Surrogate-model predictions

According to estimated HSE06, an interstitial Co atom as a nearest neighbour of a single Pd atom replacing Si in diamond cubic Si in Fd-3m has a complex binding energy, Pd_Si(0) + Co_i(+1) → Pd_Si–Co_i(+1) of 0.6 eV.
According to ML-estimated HSE06, Nb on C's site next to interstitial Fe in 4H-SiC has a complex binding energy, Nb_C(+1) + Fe_i(0) → Nb_C–Fe_i(+1) of 0.7 eV.
According to ML-estimated HSE06, the nearest-neighbour configuration of In at a site normally held by Hf and substitutional Ag on the Hf site in monoclinic HfO2 (remark: shallow levels aren't counted) has a location of ε(-2/-3) above the valence band edge of 2.11 eV.
According to ML-HSE06, Sn atom at an interstitial site carrying total charge +2 in LiTaO3 in R3c (rhombohedral) has a migration barrier of 1.75 eV.
According to ML-r2SCAN, Sb substituting Ti and migrating via a Ti vacancy [-3] in rutile TiO2 has a migration barrier of 2.26 eV.
At the ML-HSE06 level, Y on La's site next to interstitial Be in rhombohedral LaAlO3 (remark: shallow levels aren't counted) shows a thermodynamic +2/0 level above the valence band of 4.71 eV.
At the estimated HSE06 level, Mo on Al's site next to Sr on Al's site in corundum (Al2O3) (remark: shallow levels aren't counted) shows a transition level above valence band (+1/0) of 3.13 eV.
According to estimated HSE06, Ga on P's site next to Si on P's site in zinc-blende InP in F-43m (remark: shallow levels aren't counted) has a charge transition level (+3/+1) below the conduction band minimum of 1.09 eV.
At the ML-estimated HSE06 level, Cd on Sc's site next to Mg on Sc's site in bixbyite Sc2O3 shows an energy gain upon Cd_Sc(0) + Mg_Sc(-1) → Cd_Sc–Mg_Sc(-1) of 0.15 eV.
At the estimated HSE06 level, a C_O substitution paired with In replacing a Zr atom in monoclinic ZrO2 shows a binding energy for all-neutral constituents of 3.12 eV.
At the estimated HSE06 level, the C_O-Fe_Y pair in cubic Y2O3 in Ia-3 shows a binding energy of the complex formed via C_O(+6) + Fe_Y(0) → C_O–Fe_Y(+6) of 1.13 eV.
According to surrogate HSE06, a complex of a N atom occupying an O site and substitutional Sn on the Zn sublattice in InGaZnO4 in P2/m (an ordered alloy) (remark: shallow levels aren't counted) has a +4/+2 level relative to the VBM of 0.28 eV.
At the ML-predicted r2SCAN level, Br interstitial in charge state -1 in SnO2 (rutile) shows a kinetic barrier to long-range diffusion of 0.34 eV.
At the ML-predicted HSE06 level, a fluorine interstitial beside a missing arsenic atom in cubic GaAs shows a pair binding energy at total charge -2 of 0.83 eV.
According to ML-r2SCAN, the 0 state of interstitial Si atoms in bulk 2H-WS2 has a diffusion barrier of 0.97 eV.
According to ML-predicted HSE06, a complex of C on the N sublattice and Mg at a site normally held by B at nearest-neighbour separation in bulk hexagonal BN has a stabilization energy of the pair in C_N(+1) + Mg_B(+1) → C_N–Mg_B(+2) of 1.68 eV.